Output of a DFT surrogate (not first-principles results)

crystal & symmetry & functional & remark & result \\
\hline
VCdBiO$_5$ & #15 & ML-r²SCAN & - & G-modulus 24.7 GPa \\
Tl contact to Ga$_2$AsSb(110) & - & ML-r²SCAN & - & interfacial energy 0.51 J m-2 \\
HfO$_2$ with a NiMo metal gate, with 2 interfacial O atoms per nm² & - & ML-r²SCAN & a learned potential made the glass & work per unit area to separate the interface without relaxation 2.74 J m-2 \\
ML BiOBr on a Sn(101) electrode & - & ML-r2SCAN+rVV10 & - & energy per unit area to separate the interface into unrelaxed slabs 0.26 J m-2 \\